Rough figures, taken from calculations and perturbed at random.

Within the approximate r²SCAN approximation, the diffusional activation energy for the chromium–vacancy pair moving on the molybdenum sublattice in Mo (Im-3m, #229, bcc) takes the value 4.47 eV.
If you need the metastable (2+/+) CTL above the VBM for the N_O-Si_Ge associate in argutite (GeO2), approximate r²SCAN gives about -0.7 eV.
The solute segregation energy at the strongest trapping site for the Ni host with Ca solute at T = 550 K, according to approximate r²SCAN, is -1.9 eV.
Going by approximate HSE06, the binding energy (neutral defects, energy cost of separating the pair) for Al on Zr's site next to C on O's site in monoclinic ZrO2 (P21/c) should be about 3.7 eV.
Entry for the B_Ge-F_i associate in zinc blende SiGe (chemically ordered alloy) (remark: B_Ge–F_i(0) can rearrange into a lower defect; B_Ge–F_i can rearrange into a lower defect): approximate HSE06 (0/2-) CTL below the CBM = 0.55 eV.
The VBO (BiTeCl − GeBi2Te4) obtained with approximate r²SCAN+rVV10 with HSE06 band edges for GeBi2Te4 on BiTeCl (remark: unreliable, as it has next to no gap; this method failed a lab check: barrier for holes) is about -1.79 eV.
In approximate r²SCAN, the E_mig along [0 0 1] associated with S migration by the interstitial mechanism in HfO2 (Pca21, polar orthorhombic, charge +2) is 0.7 eV.
The approximate HSE06 value of the binding energy (neutral defects, energy cost of separating the pair) for the Sn_In-H_i associate in bixbyite In2O3 (Ia-3, #206) is about 0.1 eV.
Using approximate r²SCAN+rVV10 with HSE06 band edges, we find that the CBO (RbO − NaHoS2) for NaHoS2(0001) [R-3m] with a RbO(011) [Immm] overlayer (remark: 4f levels left out) is 1.70 eV.
The approximate r²SCAN (Ansatz, on a learned potential's structure, mesh ang: 48) functional places the segregation energy per point defect for a Σ5(210) grain boundary in Cu with O at interstitial site 2 (2-fold supercell) at -1.3 eV.
Approximate r²SCAN | N on O's site next to interstitial H in MgO (Fm-3m) | metastable (-/2-) CTL above the VBM | about 4.0 eV
